Approximate values from a learned model for possibly hypothetical materials

1. amorphous Hf39La38Zr23 oxide: ML-r2SCAN+rVV10 (remark: a learned potential made the glass) Young's modulus 112 GPa
2. amorphous Ga92Ca8 oxynitride with 66% N: ML-DFT (r2SCAN) (remark: a learned potential made the glass) static relative permittivity 12.7
3. Mo2B/CdTe(110) Schottky junction: ML-DFT (r2SCAN) interface energy per unit area 1.78 J m-2
4. Ti2ZnTeO8 (space group C2/m): ML-DFT (r2SCAN) average electron effective mass 1.33 mₑ
5. Bi4Ge3O12(110)/Ag2SO4(001): ML-r2SCAN+rVV10 (remark: this method failed a lab check) work of separation 0.81 J m-2
6. ZnSiO3 (space group Ibam): ML-r2SCAN+rVV10 hole effective mass 3.3 mₑ
7. MnMgP2O7 (space group P-1): ML-DFT (r2SCAN) αV/3 at 300 K 8.8 ×10⁻⁶ K⁻¹
8. junction between LaInO3 and LaYO3 (substrate: BaTiO3(001)): an ML model of a dielectric-dependent hybrid + SOC (remark: this method failed a lab check) Ev(LaInO3) - Ev(LaYO3) 0.25 eV
9. cesium gold silver hydride Cs2AuAgH4 (space group Fddd): ML-DFT (r2SCAN) average electron effective mass 0.53 mₑ
10. BaRu3Sn6 (space group Cmcm): ML-DFT (r2SCAN) formation enthalpy -0.28 eV/atom
11. TlAl3O6 (space group R3m): ML-HSE06+D3 formation enthalpy -2.48 eV/atom
12. junction between InxGa1−xSb (x = 0.0625) and AlAs1−xSbx (x = 0.1875) (substrate: InP(001)): ML-HSE06 + SOC (remark: this method failed a lab check) Ev(In0.0625Ga0.9375Sb) - Ev(AlAs0.8125Sb0.1875) 1.13 eV
13. HfN on AlSb(001): ML-DFT (r2SCAN) interface energy per unit area 0.90 J m-2
14. NaBO2 (space group P321): ML-DD-RSH-CAM predicted VBM–CBM gap 9.73 eV
15. Pt2Be2Mn2MgCa2 (space group P31m): ML-DFT (r2SCAN) bulk elastic modulus 63 GPa
16. Ia-3 Lu2O3(100) on R-3 TiNb3O6(11-20): ML-r2SCAN+rVV10 with HSE06 band edges Ev(Lu2O3) - Ev(TiNb3O6) -2.46 eV
17. CrMoO6 (space group P-1), neutral O vacancy, O-rich: ML-DFT (r2SCAN) energy of formation 1.65 eV
18. calcium scandium thorium selenide CaSc2ThSe6 (space group P-31m): ML-r2SCAN+rVV10 formation enthalpy -2.00 eV/atom
19. scandium iridium sulfide ScIrS3 (space group R-3m): ML-r2SCAN+rVV10 predicted VBM–CBM gap 1.02 eV
20. cesium silver hafnium selenide CsAgHfSe3 (space group P21/m): ML-r2SCAN+rVV10 hole effective mass 0.77 mₑ
21. Ga8SiO14 (space group Pmc21): ML-r2SCAN, quasi-harmonic to first order mean linear thermal expansion coefficient at 300 K from r2SCAN 3.5 ×10⁻⁶ K⁻¹
22. Sc5Ta2Mo12 (space group Immm), (121) surface: ML-DFT (r2SCAN) electron work function 3.89 eV
23. Y2Ho2NClO4 (space group P21), (001) surface: ML-r2SCAN+rVV10 surface formation energy 0.76 J m-2
24. copper indium gallium oxide Cu8InGa7O16 (space group C2/m), (20-1) slab: ML-DFT (r2SCAN) ionization energy 4.94 eV